Neural-network predictions for real and hypothetical materials (not calculations)

| Formula | Space group | Functional | Remark | Result |
|---|---|---|---|---|
| film of hexagonal Co(0001) on Bi₂SiO₅(110), fit 2 | - | ML-r²SCAN+rVV10 | this method failed a lab check | work of separation 1.19 J/m² |
| monoclinic TbNi₇P₆ | Pm, No. 6 | ML-r²SCAN+rVV10 | - | plasma frequency 2.88 eV |
| Mg2Pd5Sb | Pbam | ML-r2SCAN | - | estimated band gap 0.00 eV |
| MnSeS in bilayer form | - | ML-r²SCAN+rVV10 | this method failed a lab check | work of separation 0.310 J/m² |